This document contains no calculations or measurements, only machine-learned estimates of what each named method would give. Some random noise has been added.

ML-estimated HSE06 pair binding strength (energy by which the neutral pair lies below its separate neutral constituents) for SiGe, ordered as zinc blende (the real alloy is random) with Nb at a site normally held by Ge sitting right next to substitutional vanadium on the Si site: 1.4 eV.
Property: relaxed work of separation (cost per unit area of detaching the film, with the impurity on the more favourable face); system: aluminium diboride-type MgB2(10-11) coated with Tl(0001), with 8.7e14 Si atoms per square centimetre at the boundary (remark: not checked against measurements); ML-estimated r2SCAN value: about 0.70 J/m2.
The interface segregation energy that ML-estimated r2SCAN assigns to an interstitial Pt atom located at the Si(001)/Y3Au2 boundary (remark: an idealized interface) is -2.1 eV.
The value we adopt for the ML-estimated r2SCAN interface segregation energy (referenced to the dopant inside the semiconductor, negative if the best interface site attracts it) of interstitial Pd in the interfacial region of CuSe2 (relaxed from COD 4105298)/Si(001) (remark: an idealized interface) is about -1.11 eV.
For Br substituting for O with a single O vacancy as its nearest neighbour in In2O3 (remark: all defects neutral), we find the ML-estimated HSE06 defect-defect binding energy to be about 0.1 eV.
When Bi occupying one O site as a nearest neighbour of Bi substituting for Si in HfSiO4 (I41/amd) is treated with ML-estimated HSE06, the neutral binding energy (referenced to the two isolated neutral defects, positive if pairing is favoured) is about 6.3 eV.
Our ML-estimated HSE06 estimate of the interstitial trapping energy for the complex formed when the F_i defect joins a dopant-vacancy complex of composition CV in silicon (remark: all defects neutral) is about 2.86 eV.
ML-estimated r2SCAN dopant segregation energy (best interface site relative to the semiconductor interior, negative if the interface is preferred) for an extra Ni atom between lattice sites where TiAl (L10) meets Si(111) (remark: an idealized interface): -1.42 eV.
Note on the NiAl(110)/Y-ended YB2(11-21) (aluminium diboride structure) interface with F at an areal density of 11.8 nm^-2 (remark: not checked against measurements): relaxed separation energy per unit area with ML-estimated r2SCAN is about 0.3 J/m2.
Going by ML-estimated r2SCAN, the segregation energy per dopant atom for Au on Si(110) with the Ta interstitial at the interface (remark: an idealized interface) should be about -2.7 eV.
The entry for the CoSi/SiGe(110) heterointerface hosting the Mg-on-Si substitution (remark: an idealized interface) records the ML-estimated r2SCAN interfacial segregation energy (energy at the preferred interface site, taking the semiconductor interior as zero) as -1.7 eV.
This section concerns the Mo(110)-on-V-ended A15-type V3Si(001) interface carrying B at 3.4 atoms per nm² (remark: this method has passed no lab check, and failed one on pairs that react), whose work of separation (relaxed separated slabs minus the joined interface, per unit area, with the impurity on its preferred side) in ML-estimated r2SCAN+rVV10 is about 4.79 J/m2.
ML-estimated r2SCAN puts the best-site segregation energy for the Be/Si(110) interface with one N atom in place of a host Si atom (remark: an idealized interface) at -2.4 eV.
